Machine-learning estimates, not calculations

With ML-estimated DFT-HSE06, we obtain for a H–Ag defect pair (H_i–Ag_Hf) in monoclinic hafnium dioxide a binding energy (positive if they attract) (Ag_Hf(-2) + H_i(+1) → Ag_Hf–H_i(-1)) of 1.19 eV.
With ML-estimated DFT-HSE06, we obtain for a Si–Ca defect pair (SiAl–CaAl) in θ-aluminium oxide (No. 12) a binding energy (positive if they attract) (Ca_Al(-1) + Si_Al(-1) → Ca_Al–Si_Al(-2)) of 0.01 eV.
With ML-DFT-HSE06, we obtain for a vacancy of Ge next to interstitial Mn in diamond-cubic Ge (Fd-3m) a binding energy (positive if they attract) (between neutral defects) of 2.86 eV.
Calculations on C on O's site next to Y on Si's site in alpha-quartz SiO2 (P3221) with ML-predicted DFT-HSE06 yield a binding energy (positive if they attract) (C_O(-2) + Y_Si(-1) → C_O–Y_Si(-3)) of -1.16 eV.
Calculations on a vacancy–Ca defect pair (VGa–CaGa) in cubic gallium(III) arsenide with estimated DFT-HSE06 yield a binding energy (positive if they attract) (Ca_Ga(-1) + v_Ga(0) + h⁺ → Ca_Ga–v_Ga(0)) of 1.02 eV.
With surrogate DFT-HSE06, we obtain for a Zn–Ca defect pair (ZnZr–CaZr) in HfZrO4 (HZO) (No. 7) (long-range-ordered alloy) a binding energy (positive if they attract) (Fermi level at mid-gap) of -0.44 eV.
With ML-DFT-HSE06, we obtain for O on N's site next to Zr on Al's site in wurtzite AlN (P63mc) a binding energy (positive if they attract) (O_N(+1) + Zr_Al(+1) → O_N–Zr_Al(+2)) of -0.6 eV.
With ML-estimated DFT-HSE06, we obtain for a F–Ge defect pair (F_i–Ge_C) in 4H-silicon carbide a binding energy (positive if they attract) (Ge_C(0) + F_i(-1) → Ge_C–F_i(-1)) of 0.24 eV.